Estimated by a model fitted to DFT

{"formula": "Pnma Sb2S3(100) on P4/nmm SnO(001)", "xc": "ML-predicted r2SCAN+rVV10", "work of separation (WoS) [J m-2]": 0.26}
{"formula": "film of cubic Au (100) on tetragonal ZnAl₂Te₄ (100)", "xc": "ML-predicted r2SCAN+rVV10", "remark": "this method failed a lab check: work of separation", "work of separation (WoS) [J m-2]": 0.97}
{"formula": "Im-3m Nb(100) on Pm-3m BaSnO3(110)", "xc": "ML-predicted r2SCAN+rVV10", "remark": "this method failed a lab check: work of separation", "work of separation (WoS) [J m-2]": 3.26}
{"formula": "film of tetragonal SnO₂ (110) on hexagonal CdSe (10-10)", "xc": "ML-predicted r2SCAN+rVV10", "work of separation (WoS) [J m-2]": 1.02}
{"formula": "film of cubic Mo (111) on monoclinic As₂S₃ (010)", "xc": "ML-predicted r2SCAN+rVV10", "remark": "this method failed a lab check: work of separation", "work of separation (WoS) [J m-2]": 2.74}
{"formula": "Fm-3m Al(100) on Pm-3m HfRu(110)", "xc": "ML-predicted r2SCAN+rVV10", "work of separation (WoS) [J m-2]": 3.54}
{"formula": "film of orthorhombic IrGe (011) on orthorhombic IrSi (011)", "xc": "ML-predicted r2SCAN+rVV10", "work of separation (WoS) [J m-2]": 3.85}
{"formula": "Cu (111)/La-terminated La₂SiO₅ (010) interface", "xc": "ML-predicted r2SCAN+rVV10", "remark": "this method failed a lab check: a work of adhesion's change between two substrates", "interfacial cleavage energy [J m-2]": 0.95}
{"formula": "film of cubic YPt₂ (110) on cubic Nb₃Au (110)", "xc": "ML-predicted r2SCAN+rVV10", "work of separation (WoS) [J m-2]": 4.61}
{"formula": "film of cubic ZrIr₃ (111) on tetragonal Ni₂B (110)", "xc": "ML-predicted r2SCAN+rVV10", "work of separation (WoS) [J m-2]": 4.43}
{"formula": "Fm-3m ThP(100) on I4/mcm V5Si3(100)", "xc": "ML-predicted r2SCAN+rVV10", "work of separation (WoS) [J m-2]": 2.8}
{"formula": "film of tetragonal KrF₂ (112) on tetragonal ZrO₂ (100)", "xc": "ML-predicted r2SCAN+rVV10", "work of separation (WoS) [J m-2]": 0.84}
{"formula": "film of orthorhombic BiGaO₃ (100) on monoclinic HfZrO₄ (001) [ferroelectric hafnia (100)]", "xc": "ML-predicted r2SCAN+rVV10", "work of separation (WoS) [J m-2]": 1.85}
{"formula": "film of hexagonal Mn₅Ge₃ (10-10) on cubic MgPd (110)", "xc": "ML-predicted r2SCAN+rVV10", "work of separation (WoS) [J m-2]": 2.27}
{"formula": "film of cubic LuRh₂ (110) on cubic CdTe (110)", "xc": "ML-predicted r2SCAN+rVV10", "remark": "this method failed a lab check: work of separation", "work of separation (WoS) [J m-2]": 1.83}
{"formula": "film of orthorhombic IrSi (011) on tetragonal AgInSe₂ (101)", "xc": "ML-predicted r2SCAN+rVV10", "remark": "this method failed a lab check: work of separation", "work of separation (WoS) [J m-2]": 1.37}